Surrogate-model predictions

Formula & Functional & Remark & Result \\
\hline
Mo(111) (Im$\bar{3}$m) on a FeSi(110) (P2$_1$3) substrate & surrogate r2SCAN+rVV10 & this method failed a lab check: work of separation & work of separation per unit area 4.42 J m-2 \\
LaBi(100) (Fm$\bar{3}$m) on a MgTa$_2$O$_6$(100) (P4$_2$/mnm) substrate & surrogate r2SCAN+rVV10 & this method failed a lab check: work of separation & work of separation per unit area 1.06 J m-2 \\
ScNi$_2$(111) (Fd$\bar{3}$m) on a Hf(0001) (P6$_3$/mmc) substrate & surrogate r2SCAN+rVV10 & - & work of separation per unit area 4.6 J m-2 \\
YNi$_2$(111) (Fd$\bar{3}$m) on a Zr$_3$O(0001) (R$\bar{3}$c) substrate & surrogate r2SCAN+rVV10 & - & work of separation per unit area 3.18 J m-2 \\
CoGe(110) (C2/m) on a Mg(0001) (P6$_3$/mmc) substrate & surrogate r2SCAN+rVV10 & - & work of separation per unit area 2.12 J m-2 \\
LiTl(100) (Pm$\bar{3}$m) on a PtCoO$_2$(0001) (R$\bar{3}$m) substrate & surrogate r2SCAN+rVV10 & - & work of separation per unit area 4.3 J m-2 \\
AgMg(110) on Ti-terminated Ti$_5$Si$_3$(10$\bar{1}$1) & surrogate r2SCAN+rVV10 & this method has passed no lab check, and failed one on pairs that react & interface separation energy 2.32 J m-2 \\
ScB$_{12}$(100) (Fm$\bar{3}$m) on a Pt(100) (Fm$\bar{3}$m) substrate & surrogate r2SCAN+rVV10 & - & work of separation per unit area 4.8 J m-2 \\
Hf$_3$Al$_3$C$_5$(0001) (P6$_3$/mmc) on a PdAs$_2$(111) (Pa$\bar{3}$) substrate & surrogate r2SCAN+rVV10 & - & work of separation per unit area 2.8 J m-2 \\
K(110) on α-cristobalite-structured SiO$_2$(101) & surrogate r2SCAN+rVV10 & this method failed a lab check: a work of adhesion's change between two substrates & interface separation energy 0.37 J m-2 \\
TiIr$_3$(100) (Pm$\bar{3}$m) on a SrMnO$_3$(100) (Pm$\bar{3}$m) substrate & surrogate r2SCAN+rVV10 & this method failed a lab check: work of separation & work of separation per unit area 4.11 J m-2 \\
ScPt$_3$(100) (Pm$\bar{3}$m) on a FeB(110) (Pnma) substrate & surrogate r2SCAN+rVV10 & - & work of separation per unit area 3.49 J m-2 \\
MoTe$_2$(001) (P2$_1$/m) on an InSb(110) (F$\bar{4}$3m) substrate & surrogate r2SCAN+rVV10 & this method failed a lab check: work of separation & work of separation per unit area 0.3 J m-2 \\
MgAg(111) (Pm$\bar{3}$m) on an AcH$_2$(111) (Fm$\bar{3}$m) substrate & surrogate r2SCAN+rVV10 & - & work of separation per unit area 1.39 J m-2 \\
HfN(100) (Fm$\bar{3}$m) on a SiC$_2$N$_4$(100) (Pn$\bar{3}$m) substrate & surrogate r2SCAN+rVV10 & this method failed a lab check: work of separation & work of separation per unit area 2.39 J m-2 \\
Fd-3m LaMg2(111) on P63/mmc Mg(10-10) & surrogate r2SCAN+rVV10 & - & work of separation per unit area 1.74 J m-2 \\